Estimated by a model fitted to DFT

At the ML-predicted r2SCAN+rVV10 level, Pd4S (100) [P-42_1c] covered by Hf5Te4 (110) [I4/m] shows a work of separation of 2.49 J/m2.
At the ML-predicted r2SCAN+rVV10 level, RbLaS2 (10-14) [R-3m] covered by IrO2 (100) [P4_2/mnm] (remark: this method failed a lab check: work of separation) shows a work of separation of 1.43 J/m2.
At the ML-predicted r2SCAN+rVV10 level, Zr2Si (101) [I4/mcm] covered by Ta2Ni (110) [I4/mcm] shows a work of separation of 4.47 J/m2.
According to ML-predicted r2SCAN+rVV10, Th (100) [Fm-3m] covered by Ta2Se3 (10-1) [P2_1/m] has a work of separation of 1.66 J/m2.
According to ML-predicted r2SCAN+rVV10, I4/mcm SrS2(112) on I4/mmm Sm2O2Te(103) has a work of separation of 0.87 J/m2.
According to ML-predicted r2SCAN+rVV10, Co (10-11) [P6_3/mmc] covered by Pd (110) [Fm-3m] has a work of separation of 3.43 J/m2.
At the ML-predicted r2SCAN+rVV10 level, P63/mmc Cd(10-10) on Cmcm TiSi2(001) shows a work of separation of 1.36 J/m2.
At the ML-predicted r2SCAN+rVV10 level, PtP2 (110) [Pa-3] covered by ZnAl2O4 (110) [Fd-3m] shows a work of separation of 1.49 J/m2.
According to ML-predicted r2SCAN+rVV10, Ba2ZrO4 (001) [I4/mmm] covered by BiSe2 (100) [C2/m] has a work of separation of 0.77 J/m2.
According to ML-predicted r2SCAN+rVV10, Ti2AlC (0001) [P6_3/mmc] covered by HfTe5 (010) [Cmcm] has a work of separation of 2.34 J/m2.
According to ML-predicted r2SCAN+rVV10, TaRu (101) [P4/mmm] covered by PdAs2 (100) [Pa-3] has a work of separation of 3.14 J/m2.
At the ML-predicted r2SCAN+rVV10 level, R-3m NaTmS2(10-14) on F-43m AlP(110) shows a work of separation of 0.86 J/m2.